an ML model of a learned potential gives a-Ge0.43Te0.28Sb0.2Se0.09 a mass density of 5.39 g/cm3.

ML-r²SCAN gives a-Al0.63Mg0.3Si0.07O1.39 (remark: a learned potential made the glass) an energy of formation (E_form) of -3.04 eV atom⁻¹.

ML-r²SCAN predicts that Hf16Sc12Si9Ni3Ag7 (space group R3m) has an average linear thermal expansivity at room temperature of 8.9 10⁻⁶/K.

ML-r²SCAN gives trigonal La2Ta3InGa3Ni10Ir3 (space group No. 156) a plasma energy ħω_p of 2.22 eV.

ML-r2SCAN+rVV10 predicts that monoclinic Rb2KNdBr6 (space group No. 14) has a hole mass of 13.1 m0.

an ML model of a dielectric-dependent hybrid+SOC gives KTa0.5Nb0.5O3/KNbO3 on NdScO3(001) (remark: this method failed a lab check) a CBO (KNbO3 − KTa0.5Nb0.5O3) of -0.29 eV.

ML-HSE predicts that tetragonal BaNi2Co2ThO8 (space group No. 123) has an enthalpy of formation of -2.02 eV atom⁻¹.

ML-r²SCAN predicts that the (103) surface of TaMo (space group P4/nmm) has a WF of 4.44 eV.

ML-r2SCAN+U gives MgGe2F6 (space group P21/c) (remark: without LO-TO splitting) an ω_max(Γ) of 591 1/cm.

ML-r²SCAN predicts that a-Al2O3 with a Hf3Sn overlayer (remark: a learned potential made the glass; this method failed a lab check) has an eWF of 3.79 eV.

ML-r²SCAN predicts that monoclinic BaSc2V2Sn3O12 (space group No. 7) has a r2SCAN-BTE orientationally averaged lattice thermal conductivity at room temperature in the isotopically pure limit of 2.47 W/(m K).

ML-HSE predicts that a tetragonal Ca3Ti2O7(001) slab (space group No. 139) (from the bulk band edges) has an ionisation energy of 5.38 eV.